Estimated by a model fitted to DFT

formula, system, functional, result
4H-SiC, H–Te complex (H_i–Te_C), ML-HSE06 hybrid DFT, Eb (energy cost of separating the pair) for Te_C^2+ + H_i^1- ⇌ (Te_C–H_i)^1+ 1.66 eV
baddeleyite-type HfO2, Co–Sr complex (Co_i–Sr_Hf), surrogate HSE06 hybrid DFT, Eb (energy cost of separating the pair) for Sr_Hf^2- + Co_i^3+ ⇌ (Sr_Hf–Co_i)^1+ 1.96 eV